Estimates for ideal, clean interfaces

| compound | method | remark | result |
|---|---|---|---|
| Mg (0001) bonded to TiN (110) (rock salt structure) | estimated r2SCAN+rVV10 | this method has passed no lab check, and failed one on pairs that react | interfacial cleavage energy 2.15 J m⁻² |
| PrHg (111) (Pm-3m) grown on Ta (100) (Im-3m) | estimated r2SCAN+rVV10 | - | work of separation (WoS) 2.56 J m⁻² |
| Pt(001) on SiC(110) (zinc blende structure) | estimated r2SCAN+rVV10 | this method failed its lab check | interfacial cleavage energy 3.95 J m⁻² |
| CoB (210) (Pnma) grown on Ni3Sn4 (100) (C2/m) | estimated r2SCAN+rVV10 | - | work of separation (WoS) 3.03 J m⁻² |